BaRuF<sub>6</sub>(11-20) slab (#148) by ML-DFT-r2SCAN => offset of occupied surface levels above the VB edge 0.236 eV
Cd4SiSn2As6 (P-1) by ML-r²SCAN+rVV10 and r²SCAN => electron polaron binding energy 6 meV
Dy<sub>4</sub>FeCu<sub>3</sub> (#229), neutral V<sub>Dy</sub> center by ML-DFT-r2SCAN (remark: 4f moments left out) => vacancy-induced change in total magnetic moment 0.212 μ_B
Cs<sub>2</sub>LaLuS<sub>4</sub> (#10) by ML-r²SCAN+rVV10 shifted to the HSE06 gap => long-wavelength birefringence 0.073